Approximate values: calculated results with some random noise added.

When a N–N defect pair (N_O–N_O) in tetragonal tin(II) oxide is treated with approximate HSE06, the pairing energy (energy released on pairing) for neutral pair from neutral constituents is about -0.44 eV.
Based on approximate HSE06, the pairing energy (energy released on pairing) for neutral pair from neutral constituents for an Au–F defect pair (Au_Si–Fᵢ) in diamond cubic elemental silicon (Fd-3m) is estimated at 1.16 eV.
Going by approximate HSE06, the pairing energy (energy released on pairing) for neutral pair from neutral constituents for Mg on Ga's site next to Sn on Ga's site in zinc-blende GaAs (F-43m) should be 1.4 eV.
Checked the approximate HSE06 pairing energy (energy released on pairing) for neutral pair from neutral constituents for a P–O defect pair (P_Si–Oᵢ) in β-trisilicon tetranitride (P6₃/m) and got about 3.91 eV.
System: a Ta–vacancy defect pair (Ta_W–V_W) in 2H-tungsten(IV) selenide; functional: approximate HSE06; pairing energy (energy released on pairing) for neutral pair from neutral constituents: 0.37 eV.
The approximate HSE06 number for the pairing energy (energy released on pairing) for neutral pair from neutral constituents of a Cl–vacancy defect pair (Cl_O–V_Zn) in wurtzite zinc monoxide is 3.7 eV.
For a system consisting of an Al–Fe defect pair (Al_Ga–Fe_Ga) in monoclinic gallium sesquioxide, the approximate HSE06 pairing energy (energy released on pairing) for neutral pair from neutral constituents is -0.24 eV.
The value we adopt for the approximate HSE06 pairing energy (energy released on pairing) for neutral pair from neutral constituents of a Li–vacancy defect pair (Li_Zn–V_Ga) in monoclinic indium gallium zinc oxide (P2/m, ordered arrangement of the alloy atoms) (remark: Li_Zn–v_Ga(0) can rearrange into a lower defect; Li_Zn–v_Ga can rearrange into a lower defect; the host may rearrange around v_Ga(0); v_Ga can rearrange into a lower defect) is 1.43 eV.
In this work, the pairing energy (energy released on pairing) for neutral pair from neutral constituents for a B–Bi defect pair (B_Ge–Bi_Ge) in germanium-I at the approximate HSE06 level is about 1.00 eV.
The approximate HSE06 value of the pairing energy (energy released on pairing) for neutral pair from neutral constituents for S on Si's site next to interstitial N in diamond cubic Si (Fd-3m) is about 1.2 eV.
For a Si–vacancy defect pair (Si_Ga–V_N) in wurtzite gallium mononitride (P6₃mc), we find the approximate HSE06 pairing energy (energy released on pairing) for neutral pair from neutral constituents to be -0.06 eV.
At the approximate HSE06 level, the pairing energy (energy released on pairing) for neutral pair from neutral constituents for a Ca–Ge defect pair (Ca_Ga–Ge_Ga) in wurtzite gallium mononitride is 3.43 eV.
Property: pairing energy (energy released on pairing) for neutral pair from neutral constituents; system: a F–Zr defect pair (F_O–Zr_Ga) in beta-gallium sesquioxide (C2/m); approximate HSE06 value: -0.24 eV.
Q: What is the approximate HSE06 pairing energy (energy released on pairing) for neutral pair from neutral constituents for P on Si's site next to interstitial O in alpha-quartz SiO2 (P3221)? A: 3.8 eV.
For a Ga–O defect pair (Ga_Zn–Oᵢ) in monoclinic indium gallium zinc oxide (P2/m, ordered arrangement of the alloy atoms), the pairing energy (energy released on pairing) for neutral pair from neutral constituents at the approximate HSE06 level of theory is about 0.3 eV.
